# Predictions of a model fitted to DFT for real and hypothetical materials (not calculations)

formula  space group  theory  remark  result
Ta₅Sn₃(10-12) surface  P6₃/mcm  ML-r²SCAN  -  surface energy 1.51 J/m²
GeBi₂Te₄ bilayer  -  ML-r²SCAN+rVV10  this method failed a lab check  work of separation 0.314 J/m²
Ni₃Ge/InGaAs₂(001) interface  -  ML-r²SCAN with HSE06 band edges  this method failed a lab check  electron barrier 0.02 eV
glassy Ni-P-N (29 at.% P and 9 at.% N, balance Ni)  -  ML-r²SCAN  a learned potential made the glass; the modulus is about 15% above a fully relaxed glass's  Young's modulus 124 GPa